Properties predicted by machine learning for materials that may not exist (not simulated directly).

According to ML-r2SCAN+rVV10, a-Te₀.₅Ge₀.₂₅Se₀.₂₅ (remark: a learned potential made the glass) has an average coordination number of 2.5. At the ML-r2SCAN+rVV10 level, amorphous Ga62H38 at 2.107 g/cm³ (remark: a learned potential made the glass; the potential biases the coordination) shows an average coordination number of 4.7. According to ML-r2SCAN+rVV10, a-C₀.₆₆Si₀.₃₄ (2.149 g/cm3) (remark: a learned potential made the glass; the potential biases the coordination) has an average coordination number of 3.4. At the ML-r2SCAN+rVV10 level, a-Ge₁₂Sb₁₈Se₇₀ (remark: a learned potential made the glass) shows an average coordination number of 2.5. At the ML-r2SCAN+rVV10 level, a-Ge₂₇Sb₃₀Se₄₃ (remark: a learned potential made the glass) shows an average coordination number of 2.9. According to ML-r2SCAN+rVV10, amorphous As26Sn34Ge40 (remark: a learned potential made the glass) has an average coordination number of 4.1. At the ML-r2SCAN level, amorphous Zr83N17 (remark: a learned potential made the glass) shows an average coordination number of 11.4. At the ML-r2SCAN+rVV10 level, a-B₀.₃₄H₀.₂₉Ge₀.₂₂N₀.₁₅ (2.659 g/cm3) (remark: a learned potential made the glass; the potential biases the coordination) shows an average coordination number of 4.4. According to ML-r2SCAN+rVV10, a-C₀.₅₁H₀.₂₇Si₀.₂₂ (2.519 g/cm3) (remark: a learned potential made the glass; the potential biases the coordination) has an average coordination number of 3.8. According to ML-r2SCAN+rVV10, amorphous Si32Ge20Te29S19 (remark: a learned potential made the glass) has an average coordination number of 3.0. At the ML-r2SCAN+rVV10 level, a-P₇₂Pt₂₈ (2.494 g/cm3) (remark: a learned potential made the glass; the potential biases the coordination) shows an average coordination number of 4.2. According to ML-r2SCAN+rVV10, amorphous Al96H4 at 2.404 g/cm³ (remark: a learned potential made the glass; the potential biases the coordination) has an average coordination number of 6.1. According to ML-r2SCAN+rVV10, a-Ge₇₄Te₂₆ (remark: a learned potential made the glass) has an average coordination number of 3.5. At the ML-r2SCAN level, a-B₁₉Ge₂₃Ni₅₈ (remark: a learned potential made the glass) shows an average coordination number of 10.8. At the ML-r2SCAN+rVV10 level, a-N₀.₅₆H₀.₃₉B₀.₀₅ (1.763 g/cm3) (remark: a learned potential made the glass; the potential biases the coordination) shows an average coordination number of 3.5. At the ML-r2SCAN level, amorphous Co₇₇Hf₁₈Ni₅ alloy (remark: a learned potential made the glass) shows an average coordination number of 12.4. According to ML-r2SCAN+rVV10, a-Si₀.₇₃H₀.₁₄B₀.₁₃ (1.981 g/cm3) (remark: a learned potential made the glass; the potential biases the coordination) has an average coordination number of 4.1. At the ML-r2SCAN+rVV10 level, a-Ga₄Pb₅Se₈₁Ta₁₀ (remark: a learned potential made the glass) shows an average coordination number of 2.9. According to ML-r2SCAN, amorphous B₉Cu₆₇Ti₁₂Y₁₂ alloy (remark: a learned potential made the glass) has an average coordination number of 11.8. According to ML-r2SCAN+rVV10, a-S₆₆Se₂₇Si₇ (remark: a learned potential made the glass) has an average coordination number of 2.1. At the ML-r2SCAN+rVV10 level, a-Ge₂₂Sb₁₅Se₆₃ (remark: a learned potential made the glass) shows an average coordination number of 2.6. According to ML-r2SCAN, amorphous Zr79W6Cu9Si6 (remark: a learned potential made the glass) has an average coordination number of 12.3. According to ML-r2SCAN+rVV10, a-Ge₅₁In₁₃S₂₃Te₁₃ (remark: a learned potential made the glass) has an average coordination number of 3.4. According to ML-r2SCAN+rVV10, a-As₂₇Se₃₇Te₃₆ (remark: a learned potential made the glass) has an average coordination number of 2.3.